ML estimates for possibly hypothetical materials (not simulated directly)

Task: estimate the ML-r²SCAN result for amorphous B50Ca50 oxide (remark: a learned potential made the glass).
Answer: static dielectric constant 9.2

Q: What does ML-r²SCAN give for an AgAu₃In₂(10-10) slab (P6₃/mmc, hexagonal)?
A: The work function is 4.34 eV.

Q: What does ML-r²SCAN give for IrNi₃O₈ (P2/m, monoclinic)?
A: The estimated band gap is 0.00 eV.

Q: What does ML-r2SCAN+rVV10 with HSE06 band edges give for 1L-Bi₂Se₃ in contact with Ir(100) (remark: this method failed a lab check)?
A: The electron barrier is -0.50 eV.

Q: What does ML-r²SCAN give for Al₃Cl₃H₄Sn₅Sr₉ (C2/m, monoclinic) (temperature: 300 K)?
A: The isotopically pure lattice thermal conductivity is 1.63 W/(m K).

Q: What does ML-HSE06+D3 give for SiU₃Y (P-31m, trigonal)?
A: The formation energy is -0.20 eV per atom.

Task: estimate the ML-r2SCAN+rVV10 result for a-Hf₀.₇₂Al₀.₂₂Zr₀.₀₆O₁.₁₇₂N₀.₄₇₉ (remark: a learned potential made the glass).
Answer: formation energy -3.01 eV/atom

Q: What does ML-r2SCAN+rVV10 give for a neutral missing Sb atom in CoIrRh₂Sb₄Se₄ (P2₁/c, monoclinic) (Sb-rich chemical potentials)?
A: The formation energy is 3.42 eV.

Q: What does ML-r2SCAN+rVV10 give for BaMgF₄(010) covered by ZrGeO₄(103) (remark: this method failed a lab check)?
A: The work of separation is 0.88 J/m².

Q: What does ML-r²SCAN give for Bi₂O₅Si (C2/c, monoclinic) (temperature: 300 K)?
A: The isotopically pure lattice thermal conductivity is 1.17 W/(m K).

Task: estimate the ML-r2SCAN+rVV10 result for a-Sr₂₃Sb₁₃Se₆₄ (remark: a learned potential made the glass).
Answer: density 4.84 g/cm³

Q: What does ML-r2SCAN+rVV10 give for a-Si₁₁Te₅₀Se₃₉ (remark: a learned potential made the glass)?
A: The Young's modulus is 15.8 GPa.